Compound & Theory & Remark & n-type barrier height [eV] \\
\hline
tetragonal TaAs(001)/cubic LiCl(100) & ML-r²SCAN+rVV10 with HSE06 band edges & this method failed a lab check & 2.62 \\
Cmcm Hf3AlN(021) on F-43m AlSb(110) & ML-r²SCAN+rVV10 with HSE06 band edges & this method failed a lab check & 0.89 \\
pyrite CoS$_{2}$(100)/rhombohedral B(01-12) & ML-r²SCAN+rVV10 with HSE06 band edges & this method failed a lab check & 1.58 \\
P63/mmc Zr(0001) on Cmc21 Mg2PN3(100) & ML-r²SCAN+rVV10 with HSE06 band edges & this method failed a lab check & 2.40 \\
C40 TaGe$_{2}$(10-11)/α-SrBr$_{2}$(001) & ML-r²SCAN+rVV10 with HSE06 band edges & this method failed a lab check & 2.47 \\
trigonal PtSe$_{2}$(0001)/cubic InAs(110) & ML-r²SCAN+rVV10 with HSE06 band edges & this method failed a lab check & -0.17 \\
hexagonal MoC(10-10)/rhombohedral RbHoS$_{2}$(10-14), fit 2 & ML-r²SCAN+rVV10 with HSE06 band edges & this method failed a lab check; 4f levels left out & 1.17 \\
cubic HfC(100)/tetragonal GeO$_{2}$(110), fit 2 & ML-r²SCAN+rVV10 with HSE06 band edges & this method failed a lab check & 0.24 \\
Fd-3m SrPd2(100) on P212121 BeO2H2(101) & ML-r²SCAN+rVV10 with HSE06 band edges & this method failed a lab check & 1.72 \\
rhombohedral SrSn$_{2}$As$_{2}$(0001)/cubic CoO(100) & ML-r²SCAN+rVV10 with HSE06 band edges & this method failed a lab check & 2.08 \\
fcc Pt(111)/tetragonal AgInS$_{2}$(103) & ML-r²SCAN+rVV10 with HSE06 band edges & this method failed a lab check & 0.42 \\
D03 Fe$_{3}$Si(100)/perovskite LaRhO$_{3}$(110) & ML-r²SCAN+rVV10 with HSE06 band edges & this method failed a lab check & 0.79 \\